Estimates for ideal, clean interfaces

crystal & functional & remark & result \\
\hline
Fm-3m Cu(100) deposited on Fd-3m ScNi2(111) & surrogate r2SCAN+rVV10 & - & work of interfacial separation 3.82 J m-2 \\
P-3m1 Ti2O(01-11) on Pnma Cr3C2(100) & surrogate r2SCAN+rVV10 & - & work of interfacial separation 4.34 J m-2 \\
P6_3/mcm Y5Ge3(0001) deposited on R-3m RbSmS2(0001) & surrogate r2SCAN+rVV10 & this method failed a lab check: work of separation & work of interfacial separation 0.99 J m-2 \\
Fd-3m YPt2(110) deposited on Cc Cu2SiSe3(010) & surrogate r2SCAN+rVV10 & this method failed a lab check: work of separation & work of interfacial separation 1.97 J m-2 \\
Be(0001) on SnO(001) (litharge structure) & surrogate r2SCAN+rVV10 & this method failed a lab check: a work of adhesion's change between two substrates & work of separation (WoS) 0.53 J m-2 \\
Pnma PtSi(100) deposited on P6_3/mmc Re(10-11) & surrogate r2SCAN+rVV10 & - & work of interfacial separation 4.14 J m-2 \\
Fd-3m LaRh2(111) on Fm-3m HfB12(111) & surrogate r2SCAN+rVV10 & - & work of interfacial separation 4.62 J m-2 \\
P4/mmm BaNb7O9(001) deposited on P-3m1 Ag2F(10-10) & surrogate r2SCAN+rVV10 & - & work of interfacial separation 1.68 J m-2 \\
P6_3/mmc PtSn(10-11) deposited on R-3m CuGaO2(01-12) & surrogate r2SCAN+rVV10 & this method failed a lab check: work of separation & work of interfacial separation 1.17 J m-2 \\
Pnma Ni3B(010) on P-3m1 HfSe2(0001) & surrogate r2SCAN+rVV10 & this method failed a lab check: work of separation & work of interfacial separation 1.53 J m-2 \\
P-3m1 MgBr2(0001) deposited on I4mm Pb2ZrTiO6(100) [perovskite (110)] & surrogate r2SCAN+rVV10 & - & work of interfacial separation 0.28 J m-2 \\
Fm-3m NbC(100) deposited on P6_3/mmc PtSn(10-11) & surrogate r2SCAN+rVV10 & - & work of interfacial separation 2.15 J m-2 \\
I4/mmm MoSi2(101) on Imma BaPbO3(100) & surrogate r2SCAN+rVV10 & this method failed a lab check: work of separation & work of interfacial separation 3.71 J m-2 \\
Pm-3m PdCu3(110) deposited on Pnma Cr3C2(001) & surrogate r2SCAN+rVV10 & - & work of interfacial separation 3.76 J m-2 \\
Pm-3m HfRu(100) on P63/mmc Tc(10-10) & surrogate r2SCAN+rVV10 & - & work of interfacial separation 4.85 J m-2 \\
Fm-3m Co2FeAl(111) deposited on P6_3/mmc Sc2O2S(0001) & surrogate r2SCAN+rVV10 & this method failed a lab check: work of separation & work of interfacial separation 1.33 J m-2 \\
P6_3/mcm Zr5Al3C(0001) deposited on P6_3/mmc Hf(0001) & surrogate r2SCAN+rVV10 & - & work of interfacial separation 3.89 J m-2 \\
Pm-3m KMgF3(100) on P63/mmc BaAgP(10-10) & surrogate r2SCAN+rVV10 & - & work of interfacial separation 0.36 J m-2 \\
P2_1/m PbTi3O7(001) deposited on Ibam Ba2ZnAs2(110) & surrogate r2SCAN+rVV10 & - & work of interfacial separation 0.94 J m-2 \\
Pm-3m KMgF3(110) deposited on I-42d ZnGeAs2(110) & surrogate r2SCAN+rVV10 & - & work of interfacial separation 0.63 J m-2 \\
Pd(001)/BeO(10−10) (wurtzite type) interface & surrogate r2SCAN+rVV10 & this method failed a lab check: a work of adhesion's change between two substrates & work of separation (WoS) 0.9 J m-2 \\
Pm-3n Nb3Ge(111) deposited on P-3m1 TiSe2(0001) & surrogate r2SCAN+rVV10 & - & work of interfacial separation 2.2 J m-2 \\
Im-3m Nb(100) on Pnma Cd2GeAs4(001) & surrogate r2SCAN+rVV10 & this method failed a lab check: work of separation & work of interfacial separation 3.03 J m-2 \\
Ce(111)/WSi2(101) (molybdenum disilicide type) interface & surrogate r2SCAN+rVV10 & this method has passed no lab check, and failed one on pairs that react & work of separation (WoS) 3.25 J m-2 \\